Machine-learning estimates for possibly hypothetical materials (not simulated directly).

Crystal & Space group & System & Method & Remark & Result \\
\hline
CuPd(110) on Li2SiO3(100) (lithium metasilicate structure) & - & - & ML-r²SCAN+rVV10 with HSE06 band edges & - & electron barrier height 3.69 eV \\
Fe (iron) & I-43m, No. 217 & dilute Al impurity & ML-r2SCAN & - & solution energy referenced to the solute's elemental chemical potential -0.71 eV \\
ScZn contact to GaN(000-1) & - & - & ML-r²SCAN with HSE06 band edges & this method failed a lab check & electron barrier height 0.35 eV \\
K$_2$Pa(PO$_4$)$_2$ & P-3, No. 147 & - & ML-r2SCAN & - & electron effective mass 13.4 m0 \\
P-4m2 AlGaAs$_2$(100) [zincblende (110)] on top of I-4 BAsO$_4$(100), lattice match 2 & - & - & ML-r²SCAN+rVV10 with HSE06 band edges & - & valence-band offset (film minus the substrate) 5.25 eV \\
BaMgSn2O6 & P4/mmm & - & ML-r²SCAN, quasi-harmonic to first order & - & average linear CTE at 300 K (r2SCAN) 8.6 ×10⁻⁶ K⁻¹ \\
Ca$_5$Si$_3$ contact to AlN(0001) & - & - & ML-r²SCAN with HSE06 band edges & this method failed a lab check & electron barrier height 2.04 eV \\
Fm-3m RbH(100) on top of Pnma MoO$_3$(100) & - & - & ML-r²SCAN+rVV10 with HSE06 band edges & - & valence-band offset (film minus the substrate) 2.51 eV \\
Ce2Cu5Zn2 & R-3m & (10-17) surface & ML-r2SCAN & - & E$_{surf}$ 1.25 J/m2 \\
Li$_2$SiF$_6$ (lithium hexafluorosilicate) & P1, No. 1 & - & ML-r2SCAN & - & static relative permittivity 5.17 \\
R-3m TlBiTe$_2$(10-14) on top of P-4m2 HgCdTe$_2$(100) [zincblende (110)] & - & - & ML-r²SCAN+rVV10 with HSE06 band edges & - & valence-band offset (film minus the substrate) 0.11 eV \\
NaNbO$_3$/K$_{0.5}$Ag$_{0.5}$Ta$_{0.5}$Sb$_{0.5}$O$_3$ heterojunction, pseudomorphic on KTa$_{0.5}$Sb$_{0.5}$O$_3$(001) & - & - & an ML model of a dielectric-dependent hybrid with spin–orbit coupling & this method failed a lab check & valence-band offset (first layer minus the second layer) 0.21 eV \\
Fm-3m Be$_2$C(111) with a P4$_2$/mnm IrO$_2$(100) overlayer & - & - & ML-r²SCAN+rVV10 with HSE06 band edges & this method failed a lab check & electron barrier height 1.63 eV \\
LaPd5Se & P4/mmm & - & ML-r2SCAN & - & electrical resistivity at 300 K 45.5 uOhm cm \\
intermetallic Mg$_2$HfLa$_2$ (001) surface & I4/mmm, No. 139 & - & ML-r2SCAN & - & E$_{vac}$ − E$_F$ 2.80 eV \\
In0.3125Ga0.6875As/In0.125Al0.0625Ga0.8125As on GaAs(001) & - & - & ML-HSE06 with spin–orbit coupling & this method failed a lab check & valence-band offset (first layer minus the second layer) 0.11 eV \\